Approximate values from a learned model (not first-principles results)

formula  space group  functional  energy separation to the next conduction band [eV]
Rb3ThGaP2SeS9  P63/mmc  ML-r2SCAN+rVV10  0.09
Cs₂F₆Te  P2₁/c, No. 14  ML-r2SCAN+rVV10  0.01
Fr₃H₅Zn  I4/mcm, No. 140  ML-r2SCAN  0.14
ordered In₀.₅Al₀.₅PSe₄  P222, No. 16  ML-r2SCAN+rVV10  0.00
TaBa2  P6222  ML-r2SCAN  0.17
Ca6GePb2S10  I-43m  ML-r2SCAN  0.15
Cd₂Se₄Sn  Pnma, No. 62  ML-r2SCAN+rVV10  0.48
N₃NdO₉  P2₁/c, No. 14  ML-r2SCAN+rVV10  0.02
AgBr₅K₄  I4, No. 79  ML-r2SCAN+rVV10  2.21
C₁₃K₁₅N₃O₂S  Pmma, No. 51  ML-r2SCAN+rVV10  0.02
Ge₃Li₂Se₃SrTe₃  Amm2, No. 38  ML-r2SCAN+rVV10  0.77
RbS₃YZn  Cmcm, No. 63  ML-r2SCAN+rVV10  0.19
C₁₁H₁₂AgISe₂  P-1, No. 2  ML-r2SCAN+rVV10  0.10
Ag₃FO₄S  P-43m, No. 215  ML-r2SCAN  3.66
AsRb₃S₁₁Ta₂  Cc, No. 9  ML-r2SCAN+rVV10  0.01
Cd₃Cl₂Se₂  I2₁3, No. 199  ML-r2SCAN+rVV10  1.09
C₇H₁₃NO₂S₂  P2₁, No. 4  ML-r2SCAN+rVV10  0.00
C₁₃H₁₆ClFOS  P-1, No. 2  ML-r2SCAN+rVV10  0.08
KO₉Si₃Ta  P-6c2, No. 188  ML-r2SCAN  0.01
CaCuGa2Te2Se2  P-1  ML-r2SCAN+rVV10  0.41
Na₃NbO₈  I-42m, No. 121  ML-r2SCAN  0.30
Cs₂I₆Pb  R-3m, No. 166  ML-r2SCAN+rVV10  3.57
Cs2CdGeS4  I-4  ML-r2SCAN  0.98
KO₃YZn  P2₁/m, No. 11  ML-r2SCAN  1.64
Nd2(I2O6)(IO3)4  P21/c  ML-r2SCAN  0.00
CsCdAsO4  R-3  ML-r2SCAN  1.97
CsNaGe2Cl6  I213  ML-r2SCAN+rVV10  0.00
MgSe  P63mc  ML-r2SCAN+rVV10  1.17
Ag2In2Se3Te  C2  ML-r2SCAN  1.97
ordered Na₂PtBr₀.₅Cl₃.₅  I4/mmm, No. 139  ML-r2SCAN+rVV10  2.21
AgBa₂O₆Re  Fm-3m, No. 225  ML-r2SCAN  0.38
ordered Cd₀.₂Zn₀.₈Te  P3m1, No. 156  ML-r2SCAN+rVV10  0.25